Estimates, from a fitted model

For each compound: ML-estimated band gap [eV]; ML-estimated atomic volume Ω [Å³]; ML-estimated temperature of fusion [K]
YbS6As3 | 1.41 22.9 863
SrB2Pb2O6 | 3.74 14.38 1297
silver zinc tin telluride (Ag2ZnSnTe4) | 0.78 31.1 964
SrSb0.95As0.05Cl3 | 2.63 29.4 686
CuS3Sb | 1.23 21.3 787
CsSe3Ta | 0.74 30.5 1254
silver indium sulfide (Ag3In11S18) | 1.77 22.6 1321
orthorhombic sodium europium iron selenide (Na2EuFeSe4) (No. 40) | 1.19 25.5 1100
Ga1.07Sb0.93Se0.03 | 0.67 28.2 936
La0.018In0.02Ga0.002Sn0.99Te | 0.26 31.9 995
BaLi1.96Ag0.04GeS4 | 3.50 22.1 1335
Pd0.97Pt0.03SiSe3 | 1.48 23.7 1014
Fe2Sr2GeO7 | 2.45 13.87 1668
Al0.9Ga0.1N | 5.67 10.56 2468
Cs8Ho2Sn3P6S22 | 2.73 29.2 1077
orthorhombic sodium palladium oxide (Na2PdO2) (No. 71) | 1.70 13.23 1294
Ca6IrLiCs2N6 | 0.68 19.66 1332
Cs0.98Rb0.02CdBr3 | 4.09 34.1 799
orthorhombic AgF2Rb (No. 63) | 4.04 18.89 791
SrNClO3 | 4.36 15.77 871
cesium potassium bromide (Cs0.3K0.7Br) | 6.92 39.0 936
RbAlIn2Se5 | 2.39 30.0 1118
Al0.85In0.15As0.4Sb0.6 | 1.51 27.0 1259
tantalum indium iridium oxide (TaInIr2O8) | 1.15 11.36 1716
In0.85Ga0.15As0.84Sb0.16 | 0.38 28.1 1064
Lu2AsH2Br | 1.82 17.80 1452
Hf2K2TeO7 | 4.00 15.37 1670
La4FeAs2S10 | 1.33 22.8 1416
cadmium calcium oxide (Cd0.1Ca0.9O) | 5.71 13.82 2458
Te0.6S2.4Bi2 | 0.41 27.4 997
ytterbium niobium sulfide (YbNbS4) | 1.89 21.2 1598
Na1.96C0.04O2 | 3.17 12.74 938